Properties predicted by machine learning for real and hypothetical materials (not simulated directly)

formula & symmetry & case & method & remark & result \\
\hline
Mn1 O8 Rb3 V1 & Cm & - & ML-r2SCAN & - & bulk modulus 25.6 GPa \\
LaPdAu2 & Pmmn & - & ML-PBEsol+SOC & - & resistivity at 300 K 25.6 μΩ cm \\
Ti & P6$_{3}$/mmc & dilute Ge solute & ML-r2SCAN & - & heat of solution from its element -1.35 eV \\
(0001) Cl1 F2 La1 surface & R$\bar{3}$m & - & ML-r2SCAN & - & ionization potential 8.78 eV \\
amorphous Si81Hf13B6 oxide & - & - & ML-r2SCAN+rVV10 & a learned potential made the glass & Young's modulus 65 GPa \\
Ni1 O4 Zn3 & P6$_{3}$mc & - & ML-HSE06, on the structure from r2SCAN & - & electronic permittivity 3.99 \\
Al0.1875Ga0.8125As0.4375P0.5625/In0.0625Al0.3125Ga0.625P on GaAs(001) & - & - & ML-HSE06+SOC & this method failed a lab check & hole barrier from the first layer into the second 0.22 eV \\
Ba3 In7 Pt4 & C2/m & - & ML-r2SCAN & - & bulk modulus 65 GPa \\